Surrogate-model predictions

compound  theory  remark  W_sep [J/m²]
Pd(001)/TaSi₂(11−21) (C40 type)  ML-r²SCAN+rVV10  this method has passed no lab check, and failed one on pairs that react  4.41
Ti₃SiC₂(0001)/LaLuO₃(001) stack  ML-r²SCAN+rVV10  this method failed a lab check: work of separation  2.41
P21/m HfSe3(001) on R-3m Cs2O(0001)  ML-r²SCAN+rVV10  -  0.54
Ag(100)/Fe₂B(101) stack  ML-r²SCAN+rVV10  -  2.23
KI(100)/TaON(100) stack  ML-r²SCAN+rVV10  -  0.61
Au(110)/NdGa₂(10-11) stack  ML-r²SCAN+rVV10  -  2.66
W₅Si₃(110)/Hf₂N₂S(0001) stack  ML-r²SCAN+rVV10  this method failed a lab check: work of separation  2.33
Ga(010) on Mo2N(101) (anti-anatase structure)  ML-r²SCAN+rVV10  this method has passed no lab check, and failed one on pairs that react  2.7
VFeSb(110)/AgAlO₂(10-10) stack  ML-r²SCAN+rVV10  -  1.38
Y₄C₅(010)/Pd₂₀Te₇(11-20) stack  ML-r²SCAN+rVV10  -  2.83
Mo₃Te₄(10-11)/Sr₃SiO(010) stack  ML-r²SCAN+rVV10  this method failed a lab check: work of separation  1.64
PdCu₃(110)/Zr₅Te₆(11-20) stack  ML-r²SCAN+rVV10  -  2.54